Crystal  Method  Remark  ΦBn [eV]
Fm-3m NiSi2(110) on Pnma Sb2S3(100)  ML-r2SCAN+rVV10 with HSE06 band edges  this method failed a lab check  0.5
FeNi₃ (100)/KMgF₃ (110)  ML-r2SCAN+rVV10 with HSE06 band edges  this method failed a lab check  2.9
C2/m CuAl(10-1) on Fm-3m SrF2(110), fit 2  ML-r2SCAN+rVV10 with HSE06 band edges  this method failed a lab check  2.0
P63/mmc Hf(0001) on R-3m B6P(10-11), fit 2  ML-r2SCAN+rVV10 with HSE06 band edges  this method failed a lab check  1.1
Fm-3m NdTe(100) on P63mc GaN(0001)A, fit 3  ML-r2SCAN+rVV10 with HSE06 band edges  this method failed a lab check; 4f levels left out  0.9
HfRu (111)/AlNbO₄ (110)  ML-r2SCAN+rVV10 with HSE06 band edges  this method failed a lab check  0.7
Ti₆Ge₅ (110)/MgAl₂O₄ (111), coincidence cell 3  ML-r2SCAN+rVV10 with HSE06 band edges  this method failed a lab check  2.7
P63/mmc La(0001) on I4/mmm PbF4(001), fit 2  ML-r2SCAN+rVV10 with HSE06 band edges  this method failed a lab check  -0.1
Im-3m W(100) on Pm-3m SrTiO3(100)  ML-r2SCAN+rVV10 with HSE06 band edges  this method failed a lab check  0.3
CoPt (101)/Bi₂Se₃ (0001)  ML-r2SCAN+rVV10 with HSE06 band edges  this method failed a lab check  -0.8
P63/mmc ZrNi3(0001) on P41212 SiO2(101)  ML-r2SCAN+rVV10 with HSE06 band edges  this method failed a lab check  3.0
LaMg (110)/BP (110)  ML-r2SCAN+rVV10 with HSE06 band edges  this method failed a lab check  1.2
CuSe₂ (010)/Ag₂ZnSnS₄ (001)  ML-r2SCAN+rVV10 with HSE06 band edges  this method failed a lab check  0.9
cubic TaN (100)/CuAlSe₂ (103)  ML-r2SCAN+rVV10 with HSE06 band edges  this method failed a lab check  1.1
Ga (111)/KBrO₃ (112̄0)  ML-r2SCAN+rVV10 with HSE06 band edges  this method failed a lab check  1.3
TiAl (101)/SrAgP (0001)  ML-r2SCAN+rVV10 with HSE06 band edges  this method failed a lab check  1.0
CoGa (110)/Sb₂Se₃ (101)  ML-r2SCAN+rVV10 with HSE06 band edges  this method failed a lab check  0.6
YB₂ (101̄1)/tetragonal GeO₂ (100), coincidence cell 2  ML-r2SCAN+rVV10 with HSE06 band edges  this method failed a lab check  -0.2
CoGe (110)/TiS₃ (001)  ML-r2SCAN+rVV10 with HSE06 band edges  this method failed a lab check  0.2
Sn (101)/hexagonal Si₃N₄ (101̄0)  ML-r2SCAN+rVV10 with HSE06 band edges  this method failed a lab check  3.8
VIr₃ (110)/AlGa₃N₄ (010) [wurtzite (11-20)]  ML-r2SCAN+rVV10 with HSE06 band edges  this method failed a lab check  1.6
Au (110)/CaSnF₆ (011̄2)  ML-r2SCAN+rVV10 with HSE06 band edges  this method failed a lab check  1.5
ScB₂ (112̄0)/HfO₂ (001) (Pbca)  ML-r2SCAN+rVV10 with HSE06 band edges  this method failed a lab check  1.5
P-6m2 TaN(10-10) on Fm-3m Li2O(111)  ML-r2SCAN+rVV10 with HSE06 band edges  this method failed a lab check  5.1